trigonal Ag1 I2 Pt1 (P3m1, #156) | ML-r²SCAN with spin–orbit coupling | valence-band spin splitting: 32.53 meV